# Machine-learning estimates for possibly hypothetical materials (not first-principles results)

MnSrF$_{6}$ (space group P312, trigonal) by ML-r²SCAN+U → n-type DOS effective mass 13.3 m_e